Estimates for ideal, clean interfaces

{"formula": "Pnma Pt3Ge2(100) on Fm-3m Cs2TeBr6(111)", "xc": "surrogate r2SCAN+rVV10", "remark": "this method failed a lab check: work of separation", "ideal work of separation [J/m^2]": 0.6}
{"formula": "V3B4(112)/Ti3AlC2(0001) interface", "xc": "surrogate r2SCAN+rVV10", "ideal work of separation [J/m^2]": 5.06}
{"formula": "Ta(110) on BaF2(111) (fluorite structure)", "xc": "surrogate r2SCAN+rVV10", "remark": "this method failed a lab check: a work of adhesion's change between two substrates", "ideal work of separation [J/m^2]": 0.79}
{"formula": "Pm-3n V3Ge(111) on Pm-3m ZrIr3(111)", "xc": "surrogate r2SCAN+rVV10", "ideal work of separation [J/m^2]": 4.67}
{"formula": "Ta5N6(10-10)/InPO4(011) interface", "xc": "surrogate r2SCAN+rVV10", "remark": "this method failed a lab check: work of separation", "ideal work of separation [J/m^2]": 2.66}
{"formula": "TaB(010)/BeSe(100) interface", "xc": "surrogate r2SCAN+rVV10", "remark": "this method failed a lab check: work of separation", "ideal work of separation [J/m^2]": 2.58}
{"formula": "RuAl(100)/LaRh2(110) interface", "xc": "surrogate r2SCAN+rVV10", "ideal work of separation [J/m^2]": 4.29}
{"formula": "Pm-3m ScRh3(100) on Fm-3m NaBr(100)", "xc": "surrogate r2SCAN+rVV10", "remark": "this method failed a lab check: work of separation", "ideal work of separation [J/m^2]": 0.56}